Compound  Space group  System  Method  Remark  Result
melt-quenched amorphous (Nb2O5)0.339(La2O3)0.274(HfO2)0.387  -  -  ML-r²SCAN+rVV10  a learned potential made the glass  formation energy E_f -3.4 eV/atom
NiBeSc2  #164  (10-10) slab  an ML model of the study of adsorption in HSE06 (starting from r²SCAN's structures)  -  E_ads(N) from HSE06 -2.6 eV
Ge$_{0.73}$Sr$_{0.27}$O$_{x}$N$_{y}$ glass (N/(N+O) = 0.07)  -  -  ML-r2SCAN meta-GGA  a learned potential made the glass  predicted gap with tail states 3.1 eV
β-(InxGa1−x)2O3 (x = 0.125)/β-Al1.25In0.5Ga0.25O3 heterojunction on a (001) β-Lu0.5Sc0.5GaO3 substrate  -  -  an ML model of a dielectric-dependent hybrid + SOC  this method failed a lab check  CBO (β-Al1.25In0.5Ga0.25O3 relative to β-In0.25Ga1.75O3) 0.6 eV
rhombohedral InSe (0001)/monoclinic AlGa3N4 (010) [wurtzite (11-20)]  -  -  ML-r²SCAN+rVV10 with HSE06 band edges  -  VBO (InSe relative to AlGa3N4) 0.7 eV
Ni (001) in contact with Si-terminated Ti3SiC2 (0001)  -  -  ML-r²SCAN+rVV10  this method failed a lab check  ideal work of separation (W_sep) 4.8 J m-2
RbPdHBr6  #2  (101) slab  ML-r²SCAN+rVV10  -  surface energy per unit area 0.2 J m-2
amorphous In42Hf32Sn26 oxide  -  -  ML-r²SCAN+rVV10  a learned potential made the glass  Young's modulus E 123 GPa
CaGa2Te4  Cccm  (011) surface  ML-r²SCAN+rVV10  -  VBM depth below vacuum 5.8 eV
melt-quenched amorphous (SnO2)0.61(HfO2)0.24(ZnO)0.15  -  -  ML-r²SCAN+rVV10  a learned potential made the glass  Young's modulus E 129 GPa
tetragonal Hf2Si (001) on top of rock-salt MgO (100)  -  -  ML-r²SCAN+rVV10  this method failed a lab check  separation work 1.1 J m-2
P42/mnm TaO2(100) on P42/nmc ZrO2(100)  -  -  ML-r²SCAN+rVV10  this method failed a lab check  separation work 1.6 J m-2
a-Fe65Ni16Hf13W6 (at.%)  -  -  ML-r2SCAN meta-GGA  a learned potential made the glass  formation energy E_f 0.1 eV/atom
1L PbI2 on a Pb (110) electrode  -  -  ML-r²SCAN+rVV10  -  ideal work of separation (unrelaxed) 0.2 J m-2
Zr  P63/mmc  dilute Y solute  ML-r2SCAN meta-GGA  -  dissolution energy from the elemental solute 0.4 eV
CoSn gate electrode on amorphous ZrO2, with 2 O/nm² at the interface  -  -  ML-r2SCAN meta-GGA  a learned potential made the glass  work of separation W_sep without relaxation 1.4 J m-2